Estimates, from a fitted model

Columns: ML-estimated highest zone-centre phonon frequency [cm⁻¹]; ML-estimated enthalpy of formation [eV/atom]; ML-estimated melting point [K]; ML-estimated Debye temperature Θ_D [kelvins]; ML-estimated Young's modulus E [gigapascals]
LiInV0.03P0.97HO5: 2100 -2.18 1300 470 108
Ba9Nb6TiZn3O29: 800 -3.09 1900 397 180
Au0.85Sc0.15: 200 -0.37 1400 189 105
As2Ca4Se: 280 -1.56 1800 311 74
IMg2NaO6: 730 -1.86 1500 518 139
O4PtSn: 780 -1.28 1700 459 246
Nd2B5.3Bi0.7H6O15: 2600 -2.29 1000 409 85
PZr3: 360 -0.98 2100 306 169
Bi1.54Sb0.46Te3: 150 -0.15 860 161 49.0
BeCd2Se3 (No. 216): 490 -0.74 1400 225 60
K3Si3Te2 (No. 166): 490 -0.62 1100 212 33.3
AlMo3S4: 480 -0.86 1600 336 101
GeC3Cl8: 1100 -0.45 290 154 10.4
Bi2CoO4: 620 -1.28 1300 235 67
Ga15Na (No. 74): 250 -0.08 490 264 66
ZrInSe2: 230 -1.13 1300 197 55
Ir3NbO9Rb: 810 -1.47 1600 355 176
CSSm3: 400 -1.17 2000 282 109
Be2Se4Si (No. 62): 580 -0.80 1400 323 78
Mg3S9Sb4: 370 -0.79 980 248 45.7
Y0.85Al0.15H1.92: 1300 -0.67 1400 500 129
NbPSi: 440 -0.79 2000 590 284
C2CdS2: 1500 0.03 860 214 30.8
CaO2Rb2: 370 -2.01 1200 263 47.9
NbO6PSr: 1100 -2.97 1700 435 113
CdCl9Cu3K: 350 -1.11 680 184 23.8
Mg2As1.94P0.06O7: 1000 -2.18 1500 537 142
I2NbS: 390 -0.79 930 157 37.5
Mn7O12Rh: 690 -1.89 1700 500 157
AsSe3: 290 -0.08 490 156 24.3
NaRuC2: 1500 0.16 1300 371 109
Cs4BaF6: 230 -3.19 1000 172 27.4